the Hf4CuO2 (130) surface (Cmcm) was studied in ML-r2SCAN, where its energy of fluorine adsorption with the regularized-restored SCAN (r²SCAN) functional equals -2.85 eV. the BaCaNi4Ge2P2 (110) surface (Pccm) was studied in an ML model of the study of adsorption in HSE06+D4 (starting from r²SCAN's structures), where its HSE06-D4 adsorption energy of OH equals -1.37 eV. Within an ML model of the study of adsorption in HSE06+D4 (starting from r²SCAN's structures), the YbSe2 (001) surface (P4/nmm) is found to have a hydrogen adsorption energy E_ads at the HSE06-D4 level of 0.31 eV. The (130) surface of W7Te2S12 (Cm) was studied in ML-RPBE, where its RPBE adsorption energy of CH3 equals 0.35 eV. the Ti5CdAu4 (001) surface (P4/mmm) was studied in ML-RPBE, where its RPBE adsorption energy of H equals -0.31 eV. Within ML-r2SCAN, the Ti10Si3Ge2C5 (31-1) surface (Cm) is found to have an energy of fluorine adsorption with the regularized-restored SCAN (r²SCAN) functional of -2.18 eV. the InGe5 (0001) surface (P-62m) was studied in an ML model of the study of adsorption in HSE06+D4 (starting from r²SCAN's structures), where its HSE06-D4 adsorption energy of CO equals -0.32 eV. Within an ML model of the study of adsorption in HSE06+D4 (starting from r²SCAN's structures), the Sc2Mn3 (010) surface (Cmcm) is found to have a hydrogen adsorption energy E_ads at the HSE06-D4 level of -0.93 eV. the AlHf4N3 (10-10) surface (P63/mmc) was studied in an ML model of the study of adsorption in HSE06+D4 (starting from r²SCAN's structures), where its hydrogen adsorption energy E_ads at the HSE06-D4 level equals -0.92 eV. Within an ML model of the study of adsorption in HSE06+D4 (starting from r²SCAN's structures), the Gd2SiO5 (10-1) surface (C2/c) is found to have a HSE06-D4 adsorption energy of OH of 1.63 eV. the Sr2NiPt (001) surface (P4/mmm) was studied in an ML model of the study of adsorption in HSE06 (starting from r²SCAN's structures), where its HSE06-calculated hydrogen adsorption energy ΔE_H equals -0.57 eV. Within ML-r2SCAN, the Y3ScO6 (01-12) surface (R-3) is found to have an E_ads of CH3 (r2SCAN) of 1.18 eV. The (001) surface of Cu4ZnAl (Pmmn) was studied in ML-RPBE, where its RPBE adsorption energy of O equals 0.13 eV. the CrGe2 (11-21) surface (P6222) was studied in ML-RPBE, where its RPBE adsorption energy of CH3 equals 0.73 eV. the Li6PbBi (221) surface (P4/mmm) was studied in an ML model of the study of adsorption in HSE06 (starting from r²SCAN+rVV10's structures), where its HSE06-calculated chlorine adsorption energy ΔE_Cl equals -2.23 eV. Within an ML model of the study of adsorption in HSE06+D4 (starting from r²SCAN+rVV10's structures), the ZnRh2Se4 (100) surface (C2/m) is found to have a sulfur adsorption energy E_ads at the HSE06-D4 level of -0.05 eV. Within ML-RPBE, the (010) surface of ScTaCo6B4 (Pmmm) is found to have a RPBE adsorption energy of H of -0.79 eV. Within ML-RPBE, the (021) surface of La2ScPdGa (Cmmm) is found to have a RPBE adsorption energy of N of -2.19 eV. Within ML-RPBE, the (121) surface of Ni4Ga2Zr (P42/m) is found to have a RPBE adsorption energy of H of -0.65 eV. the Ni5Cu4 (301) surface (I4/mmm) was studied in ML-r2SCAN, where its E_ads of CO (r2SCAN) equals -2.02 eV. the AuGdZn2P2 (100) surface (P1) was studied in ML-RPBE, where its RPBE adsorption energy of H equals 0.05 eV. the AcNbO4 (001) surface (I41/a) was studied in ML-RPBE, where its RPBE adsorption energy of H equals 1.38 eV. Within ML-r2SCAN, the Pd2Fe (102) surface (Pnma) is found to have an E_ads of OOH (r2SCAN) of 2.92 eV. The (201) surface of CeCo9Al2 (P4/mbm) was studied in an ML model of the study of adsorption in HSE06+D4 (starting from r²SCAN+rVV10's structures), where its HSE06-D4 adsorption energy of CO equals -2.24 eV.